Estimates, from a fitted model

# ML-estimated coefficient of thermal conductivity [W/(m K)]; ML-estimated bulk modulus [GPa]; ML-estimated volume per atom [Å^3]; ML-estimated Debye temperature θ_D [K]
Tm3Gd5O12 is 4.1 140 15.12 380
TiH4 is 15 69 6.60 590
Sc1.07Yb0.93Si2O7 is 5.0 158 12.00 560
K3AgSe2 is 1.3 18.8 34.9 160
K2SrO2 is 3.0 46.6 19.94 340
Mo5B3 is 41 305 11.59 590
TiZn6Cd3Te9S2 is 1.0 40.1 28.2 200
LiGa2AgTe0.04Se3.96 is 1.2 47.4 23.7 230
RbY(WO4)2 is 2.8 107 13.50 320
Tl2Te2O is 0.63 22.6 28.2 120
Hg2PBr is 0.79 29.8 27.5 130
CaMn2GeS6 is 1.5 49.3 21.3 300
ZnCrO2 is 6.0 142 11.05 470
Li0.7Ag0.3InSe2 is 1.6 37.9 25.8 200
TmVFe2 is 15 128 14.99 340
Zr0.86Y0.14O1.926 is 2.2 179 11.80 550